# Machine-learning estimates for real and hypothetical materials (not calculations)

ML-HSE06 run on monoclinic InFe4BaSe7(001) (P2_1), from the bulk band edges finished: valence band maximum below the vacuum level = 6.05 eV
ML-r2SCAN+rVV10 run on glassy Al-Hf-Zr-O (cation ratio Al:Hf:Zr = 47:41:12) (remark: a learned potential made the glass) finished: E_form = -3.50 eV atom⁻¹
an ML model of a dielectric-dependent hybrid + spin-orbit coupling run on BaZrxGe1−xO3 (x = 0.25)–LaInxLu1−xO3 (x = 0.5) heterointerface, strained to PbHfO3 (001) (remark: this method failed a lab check) finished: ΔE_v (BaZr0.25Ge0.75O3 relative to LaIn0.5Lu0.5O3) = -0.21 eV
ML-DD-RSH-CAM run on triclinic SnAu2K2S4 (P-1), substitutional nitrogen on the sulfur site (remark: further charges may be stable) finished: (0/-) charge transition level above the VBM = 2.14 eV
ML-HSE06 run on orthorhombic AuAgSe2(001) (Pbcm), from the bulk band edges finished: valence band maximum below the vacuum level = 5.53 eV
ML-r2SCAN+U run on cubic WErO4Br (I-43m) (remark: without LO-TO splitting) finished: top zone-centre optical mode = 1009 cm⁻¹
ML-r2SCAN+rVV10 run on Sr2ZnN2(001) with a HfIr3(100) overlayer (remark: this method failed a lab check) finished: interface separation energy = 1.94 J m⁻²
ML-r2SCAN run on glassy germanium-antimony-tellurium-selenium (29 at.% Ge, 32 at.% Sb, 9 at.% Te and 30 at.% Se) (remark: a learned potential made the glass) finished: DC dielectric constant = 29.5
ML-r2SCAN with HSE06 band edges run on monoclinic Bi2O3 (P2_1/c), substitutional nitrogen on the oxygen site, at the defect's most favorable μ limit (remark: further charges may be stable) finished: defect formation energy at mid-gap = 2.57 eV
ML-r2SCAN+U run on triclinic PtCo15Si8O32(11-1) (P-1) finished: valence band maximum below the vacuum level = 5.56 eV
ML-r2SCAN+rVV10 run on Zr3Ti3Sb4Ru8 (Cm) finished: isotopically pure average lattice thermal conductivity at 300 K (r2SCAN, BTE) = 9.9 W/m-K
ML-HSE06 + spin-orbit coupling run on In0.3125Al0.6875N/GaN on In0.125Ga0.875N(0001) (remark: this method failed a lab check) finished: ΔE_c (GaN relative to In0.3125Al0.6875N) = 0.10 eV